Q: What does ML-r2SCAN+rVV10 give for Ga4PbO7 in Pc?
A: The electron band mass is 0.67 m0.

Q: What does ML-r2SCAN give for the (112) surface of Ba2HfSe4 in I4/mmm?
A: The surface energy is 0.48 J/m^2.

Q: What does ML-r2SCAN give for a-SiO2/BiO_x/a-HfO2 (10.9×10¹⁴ Bi atoms/cm² in the interlayer) (remark: a learned potential made the glass; this method failed a lab check; the HfO2 is largely crystalline)?
A: The shift in threshold voltage is -0.719 V.

Task: estimate the ML-r2SCAN result for Y3Al3Sn18Te6Mo4 in Fm-3m, cubic.
Answer: bulk modulus B 66 GPa

Q: What does ML-r2SCAN+rVV10 give for amorphous (La2O3)0.389(ZrO2)0.264(HfO2)0.208(TiO2)0.139 (remark: a learned potential made the glass)?
A: The E_form is -3.72 eV/atom.

Q: What does ML-r2SCAN+rVV10 with HSE06 band edges give for Fm-3m InTe(111) on C2/m Ga2O3(100) (remark: this method failed a lab check)?
A: The n-type barrier height is 0.33 eV.

Task: estimate the ML-r2SCAN result for CdS(10-10) contacted by MoN.
Answer: γ_int -2.18 J/m^2

Q: What does ML-r2SCAN give for Sc2SbN (10-10) in P6_3/mmc, hexagonal?
A: The work function φ is 3.70 eV.

Task: estimate the ML-r2SCAN result for Ba2Nb2HAu3S8 in Pm, monoclinic.
Answer: shear modulus 13.1 GPa

Task: estimate the ML-r2SCAN result for Zr3N4 in Fd-3m.
Answer: ε(0) 88

Q: What does an ML model of a dielectric-dependent hybrid+SOC give for AgTaxNb1−xO3 (x = 0.75)/AgSbO3 (substrate: La0.5Bi0.5Ga0.75Sc0.25O3(001)) (remark: this method failed a lab check)?
A: The band offset CBM(AgSbO3) − CBM(AgTa0.75Nb0.25O3) is -1.86 eV.

Q: What does ML-r2SCAN give for SrPb2Sb2 in R-3m, rhombohedral (remark: without LO-TO splitting)?
A: The top zone-centre optical mode is 136 cm⁻¹.

Q: What does ML-r2SCAN+rVV10 with HSE06 band edges give for the InTaO4(−111)–Tl(0001) interface?
A: The n-type barrier height is 1.86 eV.

Task: estimate the ML-r2SCAN+rVV10 result for In2Ge2Mo2S11 in R3m, rhombohedral (remark: without LO-TO splitting).
Answer: top zone-centre optical mode 427 cm⁻¹

Q: What does ML-r2SCAN give for Ag2Ir5B2 in P21/c?
A: The estimated VBM–CBM gap is 0.00 eV.

Q: What does ML-HSE06 give for Tl4Sn2ClF17 in P4_2/nmc, tetragonal?
A: The estimated VBM–CBM gap is 2.98 eV.

Task: estimate the ML-HSE06 result for N on O's site in HfO2 in P21/c (remark: further charges may be stable).
Answer: (0/1-) charge transition level above the VBM 2.12 eV

Task: estimate the ML-r2SCAN result for K4Na11Rh6Cl3F48 in I4/mcm.
Answer: hole eff. mass 30.5 m0

Q: What does ML-r2SCAN give for a Bi3Si electrode on ZrO2, interfacial oxygen 4.5 nm⁻² (remark: a learned potential made the glass; this method failed a lab check)?
A: The effective work function is 4.45 eV.

Task: estimate the ML-r2SCAN result for the (140) surface of W4NH2 in Pbam.
Answer: surface energy 2.54 J/m^2

Task: estimate the ML-r2SCAN result for Zn2MoO5 in P2_12_12_1, orthorhombic.
Answer: estimated VBM–CBM gap 2.74 eV

Task: estimate the ML-DD-RSH-CAM result for a Mg-on-Zn substitution in Ba2ZnSb2 in Ibam, orthorhombic (remark: further charges may be stable).
Answer: (0/1-) charge transition level above the VBM 0.99 eV

Q: What does ML-r2SCAN+rVV10 give for ordered Mg0.5Cd0.5Si3S2 in P31m, trigonal (remark: without LO-TO splitting)?
A: The top zone-centre optical mode is 524 cm⁻¹.

Q: What does ML-r2SCAN give for the Mo–Ti exchange defect in Hf2TiMo in Fm-3m, cubic (charge: 0)?
A: The antisite pair formation energy (nearby sites) is 0.02 eV.

Q: What does ML-r2SCAN give for Nd3ScO6 in R-3?
A: The isotopically pure average lattice thermal conductivity at 300 K (r2SCAN, BTE) is 8.4 W m-1 K-1.

Q: What does ML-r2SCAN with HSE06 band edges give for AlN(0001) contacted by LaSi (remark: this method failed a lab check)?
A: The n-type barrier height is 1.98 eV.

Task: estimate the ML-r2SCAN result for Pt4P3Al in P4/mmm.
Answer: estimated VBM–CBM gap 0.00 eV

Q: What does ML-r2SCAN+rVV10 give for amorphous (Al2O3)0.429(SiO2)0.471(CaO)0.1 (remark: a learned potential made the glass)?
A: The Young's modulus is 106 GPa.

Task: estimate the ML-r2SCAN result for PtSeO5 in P4_2/nmc, tetragonal.
Answer: shear modulus 51 GPa

Task: estimate the ML-HSE06 result for TlAs3O6(SeO3)2 in P63.
Answer: estimated VBM–CBM gap 4.79 eV

Q: What does ML-HSE06 give for FeCrO3 (10-11) in R-3, rhombohedral (from the bulk band edges)?
A: The VBM depth below vacuum is 7.04 eV.

Task: estimate the ML-r2SCAN result for O2TiTaN4 in P2/m, monoclinic.
Answer: E_form -1.49 eV/atom